Task: estimate the ML-DFT-r2SCAN result for the (001) surface of Al2GeO5 [I41/amd] (from the bulk band edges).
Answer: ionization energy 8.10 eV

Task: estimate the ML-DFT-HSE06 result for the (10-10) surface of Na3Ca3GaP4 [P63mc] (from the bulk band edges).
Answer: ionization energy 2.64 eV

Q: What does ML-DFT-HSE06 give for the (100) ordered Mg0.5Cd0.5O surface [C2/c, #15] (from the bulk band edges)?
A: The ionization energy is 5.83 eV.

Task: estimate the ML-DFT-HSE06 result for the (101) CdBiS2Cl surface [C2/m, #12] (from the bulk band edges).
Answer: ionization energy 6.73 eV

Q: What does ML-DFT-HSE06 give for the (001) Zn3Mo2O9 surface [P2_1/m, #11] (from the bulk band edges)?
A: The ionization energy is 8.40 eV.

Q: What does ML-DFT-HSE06 give for the (110) Ba2NiTeO6 surface [Fm-3m, #225] (from the bulk band edges)?
A: The ionization energy is 7.35 eV.

Q: What does ML-DFT-HSE06 give for the (110) ordered In0.5Ga0.5P surface [P-4m2, #115] (from the bulk band edges)?
A: The ionization energy is 5.56 eV.

Task: estimate the ML-DFT-r2SCAN result for the (011) surface of La2O3 [Pnma] (from the bulk band edges).
Answer: ionization energy 4.56 eV